Surrogate-model predictions

Task: estimate the surrogate r2SCAN+rVV10 result for a film of Pm-3m NiAl (110) on P6222 TaGe2 (10-11).
Answer: work per unit area to separate the interface into two free surfaces 2.56 J m-2

Q: What does surrogate r2SCAN+rVV10 give for a film of Pnma Cr3C (001) on P-31c Ti3O (10-10)?
A: The work per unit area to separate the interface into two free surfaces is 4.92 J m-2.

Task: estimate the surrogate r2SCAN+rVV10 result for Zr-terminated SrZrO3 (101) covered by Pb (001) (remark: this method failed a lab check: a work of adhesion's change between two substrates).
Answer: reversible work per unit area to separate the interface into two free surfaces 0.6 J m-2

Task: estimate the surrogate r2SCAN+rVV10 result for a film of Pnma FeB (210) on Pm-3m SrMg (100).
Answer: work per unit area to separate the interface into two free surfaces 2.27 J m-2

Q: What does surrogate r2SCAN+rVV10 give for HfGeO4 (112) covered by Cu (111) (remark: this method failed a lab check: a work of adhesion's change between two substrates)?
A: The reversible work per unit area to separate the interface into two free surfaces is 1.65 J m-2.

Q: What does surrogate r2SCAN+rVV10 give for a film of R-3 CaSnO3 (0001) on P4/nmm BiOI (001)?
A: The work per unit area to separate the interface into two free surfaces is 0.35 J m-2.

Q: What does surrogate r2SCAN+rVV10 give for R-3c TeO3(01-12) on P-1 HfZrO4(001) [baddeleyite (001)]?
A: The work per unit area to separate the interface into two free surfaces is 3.16 J m-2.

Task: estimate the surrogate r2SCAN+rVV10 result for Fm-3m NbC(100) on I4/mmm Sr4As2O(001) (remark: this method failed a lab check: work of separation).
Answer: work per unit area to separate the interface into two free surfaces 0.75 J m-2